These calculated values have been blurred a little, so none is exact.

The table lists the approximate r2SCAN+rVV10 with HSE06 band edges CBO (Na2HgO2 relative to MgTa2O6) for I4/mmm Na2HgO2(001) on P42/mnm MgTa2O6(100) as 1.7 eV.
Density functional theory with approximate r2SCAN+rVV10 with HSE06 band edges puts the CBO (Ta3N5 relative to FeAs2) for Ta3N5(110)/FeAs2(010) at -0.2 eV.
Within the approximate r2SCAN+rVV10 with HSE06 band edges approximation, the CBO (ScPdSb relative to La2O2Te) for ScPdSb(110)/La2O2Te(103) takes the value -1.04 eV.
In approximate r2SCAN+rVV10 with HSE06 band edges, the CBO (Bi2O2Se relative to AlGaAs2) associated with Bi2O2Se(103)/AlGaAs2(100) [zincblende (110)] is about -1.95 eV.
The short answer is that the approximate r2SCAN+rVV10 with HSE06 band edges CBO (BaZnF4 relative to BN) for Cmc21 BaZnF4(010) on P63/mmc BN(0001) is about -0.58 eV.
At the approximate r2SCAN+rVV10 with HSE06 band edges level, the CBO (Mg3Sb2 relative to Ba4Sb2O) for Mg3Sb2(0001)/Ba4Sb2O(101) is -0.2 eV.
Checked the approximate r2SCAN+rVV10 with HSE06 band edges CBO (HfS2 relative to GaSb) for HfS2(0001)/GaSb(110) and got -0.2 eV.
In the case of Bi12SiO20(110)/AlGaAs2(112) [zincblende (110)], the CBO (Bi12SiO20 relative to AlGaAs2) from approximate r2SCAN+rVV10 with HSE06 band edges is about -0.44 eV.
The CBO (BaMoO4 relative to Sb2Se3) for BaMoO4(001)/Sb2Se3(100), according to approximate r2SCAN+rVV10 with HSE06 band edges, is 1.3 eV.
The CBO (V2O5 relative to MgS) that approximate r2SCAN+rVV10 with HSE06 band edges assigns to P21/m V2O5(001) on Fm-3m MgS(100) is about -3.09 eV.
Evaluating the CBO (BeS relative to CaMg2Bi2) for BeS(110)/CaMg2Bi2(10-11) with approximate r2SCAN+rVV10 with HSE06 band edges gives 0.21 eV.
For reference, the approximate r2SCAN+rVV10 with HSE06 band edges CBO (SrBi2Ta2O9 relative to PdF4) for SrBi2Ta2O9(110)/PdF4(110) is about 1.86 eV.
In this work, the CBO (BeO relative to BiOF) for BeO(10-10)/BiOF(001) at the approximate r2SCAN+rVV10 with HSE06 band edges level is 5.30 eV.
Based on approximate r2SCAN+rVV10 with HSE06 band edges, the CBO (Si3N4 relative to BaGeO3) for hexagonal Si3N4(11-20)/BaGeO3(001) is estimated at 3.12 eV.
Method: approximate r2SCAN+rVV10 with HSE06 band edges; property: CBO (Si2CN4 relative to SiO2); structure: Si2CN4(100)/SiO2(100) [P41212]; value: 0.48 eV.
Property: CBO (LaAlO3 relative to HfSe3); system: cubic LaAlO3(110)/HfSe3(001); approximate r2SCAN+rVV10 with HSE06 band edges value: 3.0 eV.
